Surrogate-model predictions

Calculations on the complex formed by an interstitial hydrogen atom and an interstitial lithium atom (H_i–Li_i) in ferroelectric orthorhombic HfO2 with ML-predicted hybrid DFT (HSE06) yield a binding energy (neutral pair from neutral constituents, > 0 is attractive) of 3.38 eV.

Calculations on interstitial C next to interstitial Li in wurtzite GaN (P63mc) with estimated hybrid DFT (HSE06) yield a binding energy (C_i^-1 + Li_i^+1 + e⁻ -> (C_i-Li_i)^-1, > 0 is attractive) of 1.34 eV.

With surrogate hybrid DFT (HSE06), we obtain for Y on Zr's site next to interstitial O in monoclinic ZrO2 (P21/c) a binding energy (Y_Zr^-1 + O_i^-2 -> (Y_Zr-O_i)^-3, > 0 is attractive) of -0.06 eV.

With ML-hybrid DFT (HSE06), we obtain for the complex formed by beryllium at the carbon position and oxygen at the silicon position (Be_C–O_Si) in 3C-SiC a binding energy (Be_C^0 + O_Si^+2 -> (Be_C-O_Si)^+2, > 0 is attractive) of 2.93 eV.

With ML-hybrid DFT (HSE06), we obtain for the complex formed by a substitutional silver dopant and a substitutional boron dopant (Ag_Si–B_Si) in Si a binding energy (Ag_Si^+1 + B_Si^-1 + h⁺ -> (Ag_Si-B_Si)^+1, > 0 is attractive) of 0.73 eV.

With surrogate hybrid DFT (HSE06), we obtain for the complex formed by molybdenum at the germanium position and strontium at the germanium position (Mo_Ge–Sr_Ge) in rutile GeO2 a binding energy (Mo_Ge^+1 + Sr_Ge^-2 -> (Mo_Ge-Sr_Ge)^-1, > 0 is attractive) of 1.09 eV.

With ML-predicted hybrid DFT (HSE06), we obtain for Ge on In's site next to Y on Ga's site in CuAu-I ordered InGaAs2 (P-4m2) (an ordered alloy) a binding energy (Ge_In^+1 + Y_Ga^0 -> (Ge_In-Y_Ga)^+1, > 0 is attractive) of 0.13 eV.

With ML-predicted hybrid DFT (HSE06), we obtain for the complex formed by sulfur at the germanium position and tin at the germanium position (S_Ge–Sn_Ge) in zincblende SiGe (F-43m) (an ordered alloy) a binding energy (S_Ge^+2 + Sn_Ge^0 -> (S_Ge-Sn_Ge)^+2, > 0 is attractive) of 0.06 eV.

Calculations on the complex formed by carbon at the oxygen position and interstitial oxygen (C_O–O_i) in corundum (Al2O3) with surrogate hybrid DFT (HSE06) yield a binding energy (C_O^0 + O_i^0 -> (C_O-O_i)^0, > 0 is attractive) of 3.3 eV.

Calculations on the complex formed by fluorine at the oxygen position and antimony at the titanium position (F_O–Sb_Ti) in anatase TiO2 with estimated hybrid DFT (HSE06) yield a binding energy (neutral pair from neutral constituents, > 0 is attractive) of -0.09 eV.

With ML-predicted hybrid DFT (HSE06), we obtain for Ge on Si's site next to interstitial Si in alpha-quartz SiO2 (P3221) a binding energy (neutral pair from neutral constituents, > 0 is attractive) of 1.5 eV.

Calculations on the complex formed by magnesium at the lanthanum position and rhenium at the lanthanum position (Mg_La–Re_La) in rhombohedral perovskite LaAlO3 with ML-predicted hybrid DFT (HSE06) yield a binding energy (Mg_La^-1 + Re_La^+4 -> (Mg_La-Re_La)^+3, > 0 is attractive) of 0.84 eV.